Rough figures, taken from calculations and perturbed at random

{"compound": "InGaZnO4", "space_group": "P2/m", "system": "F_i-H_i complex, an ordered alloy", "method": "approximate HSE06", "remark": "F_i can rearrange into a lower defect", "binding energy for F_i(0) + H_i(+1) → F_i–H_i(+1) [eV]": 0.29}
{"compound": "LaAlO3", "space_group": "R-3c", "system": "Br interstitial carrying total charge -1, rhombohedral", "method": "approximate HSE06", "long-range migration barrier (in all three dimensions) [eV]": 1.19}
{"compound": "α-quartz SiO2", "system": "Al_Si-Al_Si pair", "method": "approximate HSE06", "charge-conserving binding energy for Al_Si(-1) + Al_Si(-1) → Al_Si–Al_Si(-2) [eV]": -1.46}
{"compound": "YOF", "system": "vacancy-mediated Zr_Y (V_Y partner) [-2], rhombohedral", "method": "approximate HSE06", "remark": "In r2SCAN the search met a form with two or more host atoms on other elements' sites, 3.0 eV under the path's top", "migration barrier (within the (0 0 1) plane) [eV]": 3.34}
{"compound": "HfZrO4", "space_group": "Pc", "system": "Al on the Hf sublattice as a nearest neighbour of substitutional La on the Hf site, an ordered alloy", "method": "approximate HSE06", "remark": "the host may rearrange around Al_Hf–La_Hf(0)", "position of the 0/-2 level above the VBM [eV]": 1.29}
{"compound": "HfO2", "space_group": "Pca21", "system": "Y replacing a Hf atom paired with a missing O atom", "method": "approximate HSE06", "+2/+1 thermodynamic level (from VBM) [eV]": 0.26}
{"compound": "4H-SiC", "system": "Sc on Si's site next to Sc on Si's site", "method": "approximate HSE06", "association energy for Sc_Si(-1) + Sc_Si(-1) → Sc_Si–Sc_Si(-2) [eV]": -0.28}
{"compound": "zinc-blende GaP", "system": "Te_P-Zn_Ga pair", "method": "approximate HSE06", "binding energy with the Fermi level at the conduction band's bottom [eV]": 0.51}
{"compound": "α-Al2O3", "system": "Cl on the O sublattice and Hf at a site normally held by Al on neighbouring sites", "method": "approximate HSE06", "reaction energy gain for Cl_O(+1) + Hf_Al(+1) → Cl_O–Hf_Al(+2) [eV]": -0.48}
{"compound": "Pt", "space_group": "Fm-3m", "system": "Pd_Pt bound to a nearest-neighbour Pt vacancy, fcc", "method": "approximate r2SCAN", "diffusion barrier (in all three dimensions) [eV]": 1.08}
{"compound": "Y2O3", "system": "S(O) diffusing via V(O) carrying total charge +2, bixbyite", "method": "approximate HSE06", "diffusion barrier (in all three dimensions) [eV]": 3.16}
{"compound": "monoclinic ZrO2", "space_group": "P21/c", "system": "substitutional La on the Zr sublattice next to N in place of one O atom", "method": "approximate HSE06", "binding energy, neutral complex from neutral partners [eV]": 2.35}
{"compound": "2H-WS2", "space_group": "P63/mmc", "system": "single Nb atom replacing W adjacent to an empty S lattice site", "method": "approximate HSE06", "binding energy at E_F = the valence band's top [eV]": 0.21}
{"compound": "wurtzite GaN", "system": "Sc_Ga-Sn_Ga complex", "method": "approximate HSE06", "binding energy (positive if they attract) (Fermi level at mid-gap) [eV]": 0.33}
{"compound": "2H-AlN", "system": "nearest-neighbour pair of the Al monovacancy and Y at a site normally held by Al", "method": "approximate HSE06", "remark": "Y_Al–v_Al can rearrange into a lower defect; v_Al can rearrange into a lower defect", "energy released by the reaction Y_Al(0) + v_Al(-1) → Y_Al–v_Al(-1) [eV]": 0.53}
{"compound": "β-Ga2O3", "system": "Mg_Ga-Zn_Ga complex", "method": "approximate HSE06", "remark": "the host may rearrange around Mg_Ga–Zn_Ga(+1)", "Fermi-level-dependent binding energy at the host's own trapped hole's level [eV]": 0.55}
{"compound": "CoSi2", "system": "B_Si–V_Si pair, fluorite-type", "method": "approximate r2SCAN", "kinetic barrier to long-range diffusion (in all three dimensions) [eV]": 1.25}
{"compound": "WSe2", "space_group": "P63/mmc", "system": "He on interstitial sites in charge state 0, bulk 2H", "method": "approximate HSE06", "activation energy for migration (within the (0 0 1) plane) [eV]": 0.81}
{"compound": "cuprite Cu2O", "system": "Br on interstitial sites with charge -1", "method": "approximate r2SCAN", "remark": "The lowest form's or the saddle's largest moves, in the smaller cell and then in HSE06, add up to over 0.8 Å, so HSE06's value is less sure", "diffusion barrier (in all three dimensions) [eV]": 0.29}
{"compound": "cubic diamond (C)", "system": "first-neighbour pair formed by Be substituting for C and the P_C substitutional defect", "method": "approximate HSE06", "binding energy (positive if they attract) (Fermi level at the conduction band's bottom) [eV]": 1.69}
{"compound": "hafnon, HfSiO4", "system": "first-neighbour pair formed by a vacancy left by a missing O atom and substitutional B on the Si site", "method": "approximate HSE06", "location of ε(+2/+1) above the valence band edge [eV]": 0.34}
{"compound": "rock-salt MgO", "system": "single Na atom replacing Mg adjacent to Ga occupying one Mg site", "method": "approximate HSE06", "complex binding energy, Ga_Mg(-1) + Na_Mg(-1) → Ga_Mg–Na_Mg(-2) [eV]": -0.3}
{"compound": "TaN", "system": "Au(Ta) diffusing via V(Ta), WC-type", "method": "approximate r2SCAN", "hopping barrier for long-range diffusion (within the (0 0 1) plane) [eV]": 3.4}
{"compound": "ZnTe", "space_group": "F-43m", "system": "N on Te's site next to N on Te's site", "method": "approximate HSE06", "remark": "the host may rearrange around N_Te–N_Te(+2)", "transition level below conduction band (+2/-2) [eV]": 1.76}